Surrogate-model predictions for possibly hypothetical materials (not calculations):

## amorphous 66.7Nb2O5-18.3SiO2-15TiO2 (mol%)
ML-r2SCAN+rVV10 results
remark: a learned potential made the glass
mass density: 3.93 g cm⁻³